Output of a DFT surrogate for known or invented materials (not first-principles results)

With ML-r2SCAN, we obtain for CrCo2Ni3 in C2/c a plasma energy ħω_p of 3.28 eV. Calculations on amorphous P90Cu10 oxide with ML-r2SCAN+rVV10 (remark: a learned potential made the glass) yield a ρ of 2.71 g/cc. Calculations on a substitutional iron impurity at the aluminum site in pyrope garnet Mg3Al2Si3O12 with ML-HSE06 (remark: further charges may be stable) yield an acceptor ionization energy (0/−1) of 4.32 eV. With ML-r2SCAN+rVV10 with HSE06 band edges, we obtain for Sb2Te3 monolayer contacted by Ni (100) (remark: this method failed a lab check) an n-SBH of -0.18 eV. Calculations on Pm-3m LaPd3(110) on Fm-3m MgO(100) with ML-r2SCAN+rVV10 with HSE06 band edges (remark: this method failed a lab check) yield an n-SBH of 3.21 eV. With ML-r2SCAN, we obtain for W alloyed with S (T = 700 K) a free energy of grain boundary segregation of -2.91 eV. Calculations on K3PoS2Cl(1 0 0) in Amm2 with ML-r2SCAN+rVV10 yield an ionization potential of 3.96 eV. With ML-DD-RSH-CAM, we obtain for C on O's site in Bi2ZnZrO6 in R3 (remark: further charges may be stable) an acceptor ionization energy (0/−1) of 2.87 eV.